Estimated by a model fitted to DFT

When RbErS2(0001) on MgTiO3(0001) is calculated with surrogate r²SCAN+rVV10, the ideal work of separation (W_sep) is 0.5 J m⁻².
We ran surrogate r²SCAN+rVV10 on SrMg(100) on InAs(100) (remark: this method failed a lab check: work of separation) and found that its ideal work of separation (W_sep) is 2.5 J m⁻².
When HfSi2(021) on Bi2GeO5(110) is calculated with surrogate r²SCAN+rVV10 (remark: this method failed a lab check: work of separation), the ideal work of separation (W_sep) is 1.2 J m⁻².
We ran surrogate r²SCAN+rVV10 on LaCuO3(11-20) on VIr3(110) and found that its ideal work of separation (W_sep) is 3.9 J m⁻².
We ran surrogate r²SCAN+rVV10 on Co2MnSn(100) on KNbO3(010) (remark: this method failed a lab check: work of separation) and found that its ideal work of separation (W_sep) is 1.7 J m⁻².
We ran surrogate r²SCAN+rVV10 on YSi(001) on PtSn(10-11) and found that its ideal work of separation (W_sep) is 2.9 J m⁻².
When As(0001) on PdGa(100) is calculated with surrogate r²SCAN+rVV10, the ideal work of separation (W_sep) is 0.9 J m⁻².
We ran surrogate r²SCAN+rVV10 on Fm-3m ScSe(100) on R-3m Bi(0001) and found that its ideal work of separation (W_sep) is 0.6 J m⁻².
When HfB12(100) on Ba2OTe(001) is calculated with surrogate r²SCAN+rVV10 (remark: this method failed a lab check: work of separation), the ideal work of separation (W_sep) is 1 J m⁻².
We ran surrogate r²SCAN+rVV10 on Zn(0001) on MgBr2(0001) (remark: this method failed a lab check: work of separation) and found that its ideal work of separation (W_sep) is 0.3 J m⁻².
When IrO2(110) on FeB(110) is calculated with surrogate r²SCAN+rVV10, the ideal work of separation (W_sep) is 3.3 J m⁻².
When Ti3AlC(111) on ScPt3(111) is calculated with surrogate r²SCAN+rVV10, the ideal work of separation (W_sep) is 5.2 J m⁻².
We ran surrogate r²SCAN+rVV10 on Cu3Au(111) on SnO2(110) (rutile structure) (remark: this method failed a lab check: a work of adhesion's change between two substrates) and found that its separation work is 1.6 J m⁻².
When Pm-3m PdCu3(110) on Pm-3m CsCl(110) is calculated with surrogate r²SCAN+rVV10 (remark: this method failed a lab check: work of separation), the ideal work of separation (W_sep) is 0.6 J m⁻².
When R-3m TlBiS2(0001) on P63/mmc LaSeF(0001) is calculated with surrogate r²SCAN+rVV10, the ideal work of separation (W_sep) is 1.1 J m⁻².
When YNi2(100) on PtS(112) is calculated with surrogate r²SCAN+rVV10 (remark: this method failed a lab check: work of separation), the ideal work of separation (W_sep) is 4.1 J m⁻².
When SrCl2(111) on PbS(110) is calculated with surrogate r²SCAN+rVV10, the ideal work of separation (W_sep) is 0.3 J m⁻².
We ran surrogate r²SCAN+rVV10 on ZnGa2O4(110) on K2UO4(001) and found that its ideal work of separation (W_sep) is 0.8 J m⁻².
When PtSn2(111) on RbTbS2(10-14) is calculated with surrogate r²SCAN+rVV10 (remark: this method failed a lab check: work of separation), the ideal work of separation (W_sep) is 0.5 J m⁻².
We ran surrogate r²SCAN+rVV10 on Pd3B(001) on TbMg(100) and found that its ideal work of separation (W_sep) is 3.5 J m⁻².
When Cu3Au(111) on Ca2Sn(100) is calculated with surrogate r²SCAN+rVV10 (remark: this method failed a lab check: work of separation), the ideal work of separation (W_sep) is 1.5 J m⁻².
We ran surrogate r²SCAN+rVV10 on Pt6Si5(001) on Ti2N(210) and found that its ideal work of separation (W_sep) is 4 J m⁻².
When Y4C5(110) on hexagonal CdS(11-20) is calculated with surrogate r²SCAN+rVV10 (remark: this method failed a lab check: work of separation), the ideal work of separation (W_sep) is 1.3 J m⁻².
When Re(0001) on SrF2(111) (fluorite structure) is calculated with surrogate r²SCAN+rVV10 (remark: this method failed a lab check: a work of adhesion's change between two substrates), the separation work is 0.5 J m⁻².
We ran surrogate r²SCAN+rVV10 on NiMnSb(100) on Cs2O(10-14) (remark: this method failed a lab check: work of separation) and found that its ideal work of separation (W_sep) is 1.5 J m⁻².
When NiB(010) on Sc2C(0001) is calculated with surrogate r²SCAN+rVV10, the ideal work of separation (W_sep) is 3.7 J m⁻².
When Nb2GaC(0001) on Ag2BaSnS4(010) is calculated with surrogate r²SCAN+rVV10 (remark: this method failed a lab check: work of separation), the ideal work of separation (W_sep) is 2.9 J m⁻².
We ran surrogate r²SCAN+rVV10 on Ta2Ni(110) on SrCuAs(0001) (remark: this method failed a lab check: work of separation) and found that its ideal work of separation (W_sep) is 1.3 J m⁻².
When Ag(110) on PtSb(10-10) is calculated with surrogate r²SCAN+rVV10, the ideal work of separation (W_sep) is 1.7 J m⁻².
When SnF4(001) on ZnSe(110) is calculated with surrogate r²SCAN+rVV10, the ideal work of separation (W_sep) is 0.2 J m⁻².
When ThNi2(10-10) on hexagonal Co(10-11) is calculated with surrogate r²SCAN+rVV10, the ideal work of separation (W_sep) is 3.8 J m⁻².
When I4/mmm Pa(110) on I-42d CuGaS2(101) is calculated with surrogate r²SCAN+rVV10 (remark: this method failed a lab check: work of separation), the ideal work of separation (W_sep) is 2.4 J m⁻².